Machine-learning estimates, not calculations

surrogate HSE06 run on cubic Y2O3 (space group Ia-3), Cl on O's site next to Hf on Y's site finished: binding energy (positive if they attract) (Fermi level at the conduction band's bottom) = 0.51 eV
ML-HSE06 run on monoclinic ZrO2 (space group P21/c), B on Zr's site next to Ta on Zr's site finished: binding energy (positive if they attract) (Fermi level at mid-gap) = 0.45 eV